Estimates, from a fitted model

# ML-estimated lattice parameter a [Å]; ML-estimated incompressibility [GPa]
PtPdHf [F-43m, no. 216], 4.456, 189
Sr0.4Ba1.6CoO2Ag2S2 [I4/mmm, no. 139], 4.212, 64
Ce3GaI0.15Br2.85 [Pm-3m, no. 221], 7.26, 38.9
Mn4Ba3LuO12 [Im-3, no. 204], 6.86, 138
BiZnLaS4 [Fd-3m, no. 227], 9.60, 54
Mo0.6V0.4 [Im-3m, no. 229], 3.672, 227
Ca0.05Mg0.95Co6P4 [P-6m2, no. 187], 7.17, 189
Sn7Ag2Y3 [R-3m, no. 166], 6.124, 66
Sr2Mn0.95Ni0.05GaO5.5 [P4/mmm, no. 123], 4.171, 137
Co2P2C6O9 [P-43m, no. 215], 8.39, 23.8
Sm4MgIr [F-43m], 14.64, 59
W16TbO44 [R-3, no. 148], 8.79, 99
FeTl2KF6 [Fm-3m, no. 225], 8.75, 36.6
Ba0.1FLaO3Sr1.9 [P4/nmm, no. 129], 4.132, 85
Ti2ScSi2C [P4/mmm, no. 123], 3.732, 139
FeAsRh [P-62m, no. 189], 6.117, 155
Ru0.9Mn0.1O2 [P42/mnm], 5.198, 264
OsNiSr2O6 [P-3m1, no. 164], 5.410, 159
NiNa7O4 [P-43n, no. 218], 7.02, 50
Fe2BiTe2 [P63/mmc], 4.270, 35.0
Pb0.4Sn0.4In0.2S0.4Te0.6 [Fm-3m, no. 225], 5.643, 38.5
Bi2Ti4Hf [I4/mcm, no. 140], 9.29, 93
LaGe2N2 [I4/mmm, no. 139], 5.446, 98
CoO6Sr2Ta [Fm-3m, no. 225], 7.04, 176